Calculated results with some random noise added

HfSiO4 in I41/amd, Au migration by the interstitial mechanism, zircon-type, charge -1 by approximate HSE => migration barrier (along [0 0 1]) 0.4 eV
hexagonal lanthanum sesquioxide in P-3m1, Sn_i diffusion, net charge 0 by approximate HSE => migration barrier (within the (0 0 1) plane) 0.54 eV
Sc2O3 in Ia-3, Ti migration by the interstitial mechanism, bixbyite, charge +2, unpaired electrons: 2 by approximate r²SCAN => migration barrier (in all three dimensions) 1.93 eV
gallium mononitride, Ti_i diffusion, doubly positive, unpaired electrons: 2 by approximate r²SCAN (remark: If the spin changes on the way, to 0 unpaired electrons, the barrier in r2SCAN could be as low as 1.26 eV; If the spin changes on the way, to 0 unpaired electrons, the barrier in HSE06 could be as low as 1.52 eV) => migration barrier (within the (0 0 1) plane) 1.65 eV
anatase titanium(IV) oxide in I41/amd, Au_i diffusion, triply positive by approximate HSE => migration barrier (in all three dimensions) 2.14 eV
corundum aluminum(III) oxide in R-3c, Ni_i diffusion, doubly positive, unpaired electrons: 2 by approximate HSE (remark: By the program's test, r2SCAN's top is a crossing of two electronic states, and not a smooth saddle) => migration barrier (in all three dimensions) 3.55 eV
SnO2 in P42/mnm, F migration by the interstitial mechanism, rutile, charge +1 by approximate HSE => migration barrier (along [1 1 0]) 2.64 eV
CaF2 in Fm-3m, Cl migration by the interstitial mechanism, fluorite-type, charge +1 by approximate r²SCAN => migration barrier (in all three dimensions) 0.6 eV
ordered ferroelectric Hf0.5Zr0.5O2 in Pc, H_i diffusion, singly positive by approximate r²SCAN => migration barrier (within the (0 1 0) plane) 1.25 eV
TiSi2 in Fddd, Ni migration by the vacancy mechanism, C54, on Ti's site, paired with a vacancy of Ti by approximate r²SCAN => migration barrier (along [1 1 0]) 3.66 eV
tetragonal strontium titanium trioxide in I4/mcm, F_i diffusion, singly positive by approximate r²SCAN (remark: r2SCAN's barrier changed by +0.56 eV from the smaller supercell to the larger, so it may not be converged in the cell's size; At the highest saddle the closed shell isn't the lowest electronic state) => migration barrier (in all three dimensions) 2.81 eV
β-gallium sesquioxide in C2/m, B_i diffusion, triply positive by approximate r²SCAN => migration barrier (along [0 1 0]) 0.89 eV
ordered crystalline indium gallium zinc oxide in P2/m, P_i diffusion, net charge +5 by approximate r²SCAN (remark: In r2SCAN a form with the displaced host atom further from the guest, or the host further rearranged, lies up to 0.3 eV below the lowest compact form) => migration barrier (along [0 1 0]) 2.79 eV
aluminium nitride, Si_i diffusion, net charge +4 by approximate r²SCAN (remark: r2SCAN's barrier changed by +0.40 eV from the smaller supercell to the larger, so it may not be converged in the cell's size) => migration barrier (within the (0 0 1) plane) 3.4 eV
α-quartz germanium(IV) oxide in P3121, Li_i diffusion, singly positive by approximate r²SCAN => migration barrier (along [0 0 1]) 0.43 eV
BeO in P63mc, N migration by the interstitial mechanism, wurtzite, charge -3 by approximate r²SCAN => migration barrier (in all three dimensions) 3.08 eV